# Learned estimates of DFT results for materials that may not exist (not simulated directly)

With ML-r2SCAN, we obtain for Zr4InSi (P4/mcc) an imaginary part of the dielectric constant due to interband transitions at 1.5 eV of 21.9.
With ML-r2SCAN, we obtain for BaSr3Ag4 (P4/mmm) an imaginary part of the dielectric constant due to interband transitions at 1.5 eV of 4.17.
Calculations on In2SmAs2 (I4/mmm) with ML-r2SCAN yield an imaginary part of the dielectric constant due to interband transitions at 1.5 eV of 15.4.
With ML-r2SCAN, we obtain for Mn5Sc4Rh (P4/mmm) an imaginary part of the dielectric constant due to interband transitions at 1.5 eV of 18.9.
Calculations on PScGe (I4/mmm) with ML-r2SCAN yield an imaginary part of the dielectric constant due to interband transitions at 1.5 eV of 14.7.
Calculations on Cu2Rh3Y (P4/mmm) with ML-r2SCAN yield an imaginary part of the dielectric constant due to interband transitions at 1.5 eV of 29.0.
Calculations on RhMgBiO6 (P312) with ML-r2SCAN+U yield an imaginary part of the dielectric constant due to interband transitions at 1.5 eV of 5.86.
With ML-r2SCAN, we obtain for In6Al6MgY2La2 (P-31m) an imaginary part of the dielectric constant due to interband transitions at 1.5 eV of 35.7.